Surrogate-model predictions for real and hypothetical materials (not calculations)

formula; symmetry; method; interband ε2 (2 eV)
Sc8CoGa3; P63mc; ML-r2SCAN; 21